Approximate values from a learned model for real and hypothetical materials (not calculations):

ML-HSE06 with spin–orbit coupling gives the Cd0.5625Hg0.4375Se/AlSb0.75As0.25 heterojunction, strained to GaSb (001) (remark: this method failed a lab check) a valence-band offset (Hg0.4375Cd0.5625Se minus AlAs0.25Sb0.75) of -0.7 eV.
ML-HSE06 with spin–orbit coupling gives the In0.25Al0.75As0.375Sb0.625/Al0.5625In0.4375As heterojunction, strained to GaAs (001) (remark: this method failed a lab check) a valence-band offset (In0.25Al0.75As0.375Sb0.625 minus In0.4375Al0.5625As) of 0.8 eV.